Within ML-r2SCAN+rVV10, the Ta(110)/1L-PtS2 contact is found to have an unrelaxed work of separation W_sep of 5.37 J m⁻².
Within ML-DFT (r2SCAN), melt-quenched amorphous 57.5In2O3-29.9GeO2-12.6SnO2 (mol%) (remark: a learned potential made the glass) is found to have a static dielectric constant of 14.8.
an Au3Cu contact to O-terminated diamond(111) was studied in ML-r2SCAN with HSE06 band edges (remark: this method failed a lab check), where its n-type Schottky barrier height equals 3.64 eV.
Ni2PdSr(131) surface (Cmcm) was studied in ML-DFT (r2SCAN), where its work function equals 3.27 eV.